Estimates, from a fitted model

Columns: ML-estimated shear modulus G [GPa]; ML-estimated enthalpy of formation [eV/atom]; ML-estimated linear thermal expansion coefficient [ppm/K]; ML-estimated Debye temperature θ_D [K]
Ga2SrNd2S7: 28.8 -1.81 12 290
AlTi2O: 88 -1.62 10 590
Nb3Te4BrO15: 31.8 -1.89 11 310
Re2Ga2Mg3Ge3O16: 51 -2.17 5.3 450
Ce2SbN0.92C0.08: 36.4 -1.47 12 240
Hf0.88Cd0.12O2: 86 -3.62 6.2 430
Pd2Re: 111 -0.02 9 360
Ca2O: 16.6 -2.14 23 340